Surrogate-model predictions

Task: estimate the ML-predicted r2SCAN+rVV10 result for Pt2Si(100) deposited on PtGe2(101).
Answer: work of separation 2.35 J/m²